At the ML-DFT (r2SCAN) level, trigonal Li$_3$BC$_2$ (space group P$\bar{3}$m1) shows a largest phonon band gap of 553 cm⁻¹.
According to ML-DFT (r2SCAN), hexagonal Nd$_4$MnOSe$_6$ (space group P6$_3$mc) (remark: 4f moments left out) has a magnon bandwidth of 11.7 meV.
According to ML-DFT (r2SCAN), monoclinic Zn$_8$WTe$_7$O$_{32}$ (space group C2) has a phonon contribution to the Helmholtz free energy (T = 50 K) of 70.5 meV per atom.
At the ML-r2SCAN+U level, Ba2NiFe2B2P4O18 (space group P1) shows a bulk modulus divided by modulus of rigidity of 1.99.
At the ML-DFT (r2SCAN) level, orthorhombic Hf$_3$La$_2$Mn intermetallic (space group Cmmm) shows a resistivity × MFP along the best axis of 14.4 ×10⁻¹⁶ Ω m².
According to ML-DFT (r2SCAN), a (01$\bar{1}$)-oriented surface of triclinic strontium bismuth indium oxide (SrBi$_2$In$_4$O$_{10}$) (space group P$\bar{1}$) (from the bulk band edges) has an electron affinity of 2.60 eV.
According to ML-DFT (r2SCAN), rhombohedral Al$_2$In$_{12}$Cu$_2$Rh intermetallic (space group R3m) has an average interband ε₂ between 800 and 2500 nm of 73.0.
According to ML-DFT (r2SCAN), orthorhombic HoTa$_6$Ga$_6$ intermetallic (space group Immm) has a ρ·λ of 20.8 ×10⁻¹⁶ Ω m².
According to ML-DFT (r2SCAN), tetragonal barium magnesium iridium germanide (Ba$_2$MgIr$_4$Ge$_3$) (space group P$\bar{4}$m2) has a C$_{13}$ of 88 GPa.
At the ML-r2SCAN shifted to the HSE06 gap level, monoclinic KNdP$_4$O$_{12}$ (potassium neodymium tetraphosphate) (space group C2/c) shows a RI at 589 nm of 1.61.
According to ML-r2SCAN+rVV10, a-Al$_{0.93}$Sr$_{0.07}$O$_{0.72}$N$_{0.5}$ (remark: a learned potential made the glass) has an average cation coordination number of 4.40.
According to ML-DFT (r2SCAN), tetragonal Ba$_2$Cu$_3$AuSn$_4$ intermetallic (space group P$\bar{4}$m2) has a ρ·λ of 15.5 ×10⁻¹⁶ Ω m².